Surrogate-model predictions

film of fcc Cu(111) on hexagonal Pt2Ge(10-11) / ML-estimated r2SCAN+rVV10 / interfacial work of separation: 3.04 J m⁻²
film of hexagonal Be(0001) on tetragonal Pt3Ge(101) / ML-estimated r2SCAN+rVV10 / interfacial work of separation: 3.47 J m⁻²